Crystal  Space group  System  Method  Remark  Result
Si0.21875Ge0.65625Sn0.125/In0.375Ga0.625As0.5625P0.4375 on Si(001)  -  -  ML-HSE06 + spin-orbit coupling  this method failed a lab check  CBO (In0.375Ga0.625As0.5625P0.4375 relative to Si0.21875Ge0.65625Sn0.125) 0.04 eV
PdHfTi2S6  R-3  -  ML-r2SCAN meta-GGA  -  K0 67 GPa
Ba3VSe5  No. 62  calculated at 300 K  ML-r2SCAN+rVV10  -  κL (isotopically pure) 0.71 W/m-K
BaMgO2  Pnma  (102) surface  ML-r2SCAN meta-GGA  -  surface energy γ 0.87 J/m²
AgP2  No. 14  -  ML-r2SCAN meta-GGA  -  K0 74 GPa
Am2SnS5  No. 55  -  ML-r2SCAN meta-GGA  -  estimated band gap Eg 0.00 eV
CaAg2S2  No. 141  silver vacancy hopping, ion charge: 3, path: the easiest  ML-HSE06 on a learned potential's paths  -  migration energy barrier 0.40 eV
a-Si–Mg–O–N (28.2 at.% Si, 10.4 at.% Mg, 50.3 at.% O and 11 at.% N)  -  -  an ML model of a learned potential  -  specific mass 2.57 g/cm^3